Neural-network predictions for known or invented materials.

Task: estimate the ML-DFT (r2SCAN) result for Ca2AgGe3 (Fmmm).
Answer: elastic modulus c11 153 GPa

Q: What does ML-DFT (r2SCAN) give for PdRh2Si (Cmcm)?
A: The elastic modulus c11 is 292 GPa.